{"formula": "SbTe2", "sg": "Cmcm", "case": "(011) surface plane", "xc": "ML-r2SCAN+rVV10", "work function [eV]": 4.8}
{"formula": "K3NaTe2", "sg": "Ibam", "xc": "ML-DFT (r2SCAN)", "electronic permittivity": 3.5}
{"formula": "Co4Si2P8WO30", "sg": "P1", "xc": "ML-r2SCAN+U", "bulk modulus [GPa]": 65}
{"formula": "amorphous Zr0.82Mg0.18O1.66N0.11", "xc": "ML-r2SCAN with HSE06's shift", "remark": "a learned potential made the glass; this method failed a lab check", "predicted Tauc gap [eV]": 4.3}
{"formula": "LaInW2O8", "sg": "I-4", "case": "(100) surface plane", "xc": "ML-DFT (r2SCAN)", "ionization energy [eV]": 5.7}
{"formula": "CuSbS2(001) (Pnma)/CuGaS2(110) (I-42d)", "xc": "ML-r2SCAN+rVV10 with HSE06 band edges", "valence offset (film less substrate) [eV]": -0.1}
{"formula": "RbYZn2Sn4O10", "sg": "R3c", "xc": "ML-DFT (r2SCAN)", "mean lattice thermal conductivity with one isotope of each element at 300 K by the Boltzmann equation in r2SCAN [W/(m K)]": 2.2}
{"formula": "AlN", "sg": "P63mc", "case": "Cr on Al's site", "xc": "ML-hybrid DFT (HSE06)", "remark": "further charges may be stable", "transition level above valence band (+1/0) [eV]": 2.5}
{"formula": "Mg(CN)2", "sg": "P-43m", "xc": "ML-DFT (r2SCAN)", "shear modulus [GPa]": 7}
{"formula": "Rb3AgMn2Cl9", "sg": "P-62m", "xc": "ML-hybrid DFT (HSE06)", "predicted band gap [eV]": 0.0}
{"formula": "Sn2(SO4)3", "sg": "P-1", "case": "(11-1) surface plane", "xc": "ML-DFT (r2SCAN)", "ionization energy [eV]": 7.8}
{"formula": "AlGaW2O10", "sg": "P-1", "xc": "ML-r2SCAN+rVV10", "bulk modulus [GPa]": 108}
{"formula": "AgMg(110) deposited on Sc2Si2O7(110)", "xc": "ML-r2SCAN+rVV10", "remark": "this method failed a lab check", "work of separation [J/m²]": 0.8}
{"formula": "RhPtS4 in bilayer form", "xc": "ML-r2SCAN+rVV10", "remark": "this method failed a lab check", "work of separation [J/m²]": 0.61}
{"formula": "Li4WO5", "sg": "P-1", "xc": "ML-r2SCANh", "electronic permittivity": 3.6}
{"formula": "Pb2ZrMoO6", "sg": "C2", "xc": "ML-r2SCAN+U and HSE06", "static dielectric constant": 64}
{"formula": "Mg6GaN5", "sg": "P6_3/mcm", "case": "N_Ga defect, in the growth that favours it most", "xc": "ML-r2SCAN with HSE06 band edges", "remark": "further charges may be stable", "formation energy with Fermi level in mid gap [eV]": 4.5}
{"formula": "amorphous Nb0.75Ba0.25O1.13N0.66", "xc": "ML-r2SCAN+rVV10", "remark": "a learned potential made the glass", "density [g/cm³]": 5.1}
{"formula": "NiSi2(110) (Fm-3m)/InGaSb2(100) (P-4m2) [zincblende (110)] contact", "xc": "ML-r2SCAN+rVV10 with HSE06 band edges", "remark": "this method failed a lab check", "electron barrier [eV]": -0.1}
{"formula": "O-terminated diamond(110) contacted by ScP", "xc": "ML-DFT (r2SCAN)", "interface energy [J/m²]": -2.4}
{"formula": "Sn(110) (I4_1/amd)/Cu2O(110) (Pn-3m) interface", "xc": "ML-r2SCAN+rVV10", "remark": "this method failed a lab check", "work of separation [J/m²]": 1.5}
{"formula": "RuO2(100) (P4_2/mnm)/AlAs(110) (F-43m) interface", "xc": "ML-r2SCAN+rVV10", "remark": "this method failed a lab check", "work of separation [J/m²]": 2.1}
{"formula": "Ca3Ti5Al28Ir6", "sg": "P6/mmm", "case": "(11-20) surface plane", "xc": "ML-DFT-PBEsol", "surface energy [J/m2]": 1.6}
{"formula": "BaSr2CdO4", "sg": "Cmcm", "case": "(001) surface plane, from the bulk band edges", "xc": "ML-DFT (r2SCAN)", "ionization energy [eV]": 4.4}